Rough figures, taken from calculations and perturbed at random.

The entry for a defect pair of a substitutional Y impurity at the Hf site and a substitutional Al impurity at the Hf site in ZrHfO4 (Pc, an ordered alloy) (remark: the host may rearrange around Al_Hf–Y_Hf(0)) records the approximate HSE06 transition level below conduction band (0/-2) as 3.94 eV.
The value we adopt for the approximate r²SCAN migration barrier (in all three dimensions) of vacancy-assisted diffusion of substitutional Pt on Ni sites in fluorite-type NiSi2 (remark: In r2SCAN the search met a form with two or more host atoms on other elements' sites, 3.0 eV under the path's top; The r2SCAN search in 96 sites also met a path whose top is at only about 2.9 eV) is about 3.43 eV.
Here the migration barrier (within the (0 0 1) plane) for interstitial Ta diffusion in 4H-SiC (charge state 0, unpaired electrons: 1) is given by approximate r²SCAN as 2.1 eV.
If approximate r²SCAN+rVV10 is used for the interface between Cu(001) and SrMoO4(112) (remark: this method failed a lab check: a work of adhesion's change between two substrates), the resulting work of separation is about 1.0 J/m².
The approximate r²SCAN functional places the transition level above valence band (0/-1) for a defect pair of a Si-on-Hf antisite and a substitutional P impurity at the Si site in zircon-type HfSiO4 at about 4.0 eV.
For a defect pair of a substitutional Sc impurity at the Zr site and a substitutional Al impurity at the Zr site in monoclinic ZrO2, we find the approximate PBE0 binding energy (positive if they attract) (Al_Zr(-1) + Sc_Zr(-1) → Al_Zr–Sc_Zr(-2)) to be about 0.18 eV.
This section concerns the AlTi4N3(0001) [P6_3/mmc]/Sr4P2O(001) [I4/mmm] contact (remark: this method failed a lab check: a barrier's change between two metals on one substrate), whose electron barrier in approximate r²SCAN+rVV10 with HSE06 band edges is 0.44 eV.
This section concerns vacancy-assisted diffusion of substitutional Mo on Ti sites in hcp Ti, whose solute-vacancy binding energy (positive if they attract) in approximate r²SCAN is about 0.1 eV.
We report the approximate HSE06 conduction band offset (Si0.75Ge0.25 less Si) for the interface of Si0.75Ge0.25 grown on (001) silicon (remark: the alloy is an ordered stand-in) as about -0.02 eV.
